Approximate values from a learned model for possibly hypothetical materials (not first-principles results)

Calculations on the tetragonal BaSrTi2O6 (100) [perovskite (110)]/cubic ScAuSn (110) heterointerface with ML-r2SCAN+rVV10 with HSE06 band edges yield a conduction offset (film less substrate) of -0.34 eV.

Calculations on the cubic CoCr2O4 (100)/cubic RbMnF3 (100) heterointerface with ML-r2SCAN+rVV10 with HSE06 band edges yield a conduction offset (film less substrate) of -0.97 eV.

With ML-r2SCAN+rVV10 with HSE06 band edges, we obtain for the hexagonal GaS (0001)/orthorhombic Ag3PS4 (100) heterointerface, coincidence cell 2 a conduction offset (film less substrate) of -0.17 eV.

With ML-r2SCAN+rVV10 with HSE06 band edges, we obtain for the rhombohedral AgScO2 (0001)/cubic InP (111)B heterointerface a conduction offset (film less substrate) of 1.37 eV.

With ML-r2SCAN+rVV10 with HSE06 band edges, we obtain for P42/mnm SnO2(100) on Pmn21 Cu2CdGeS4(110) a conduction offset (film less substrate) of -1.44 eV.

With ML-r2SCAN+rVV10 with HSE06 band edges, we obtain for P21/m PbTi3O7(100) on Pbam PbZrO3(100) a conduction offset (film less substrate) of -0.90 eV.

Calculations on the rhombohedral BaTiO3 (11-20)/cubic RuSi (110) heterointerface with ML-r2SCAN+rVV10 with HSE06 band edges yield a conduction offset (film less substrate) of -0.34 eV.

With ML-r2SCAN+rVV10 with HSE06 band edges, we obtain for the tetragonal Sr4P2O (001)/hexagonal WS2 (0001) heterointerface a conduction offset (film less substrate) of 1.15 eV.